{"formula": "arsenic in copper at 450 K", "xc": "ML-r2SCAN", "grain boundary segregation free energy [eV]": -0.6}
{"formula": "magnesium in platinum at 550 K", "xc": "ML-r2SCAN", "grain boundary segregation free energy [eV]": 0.0}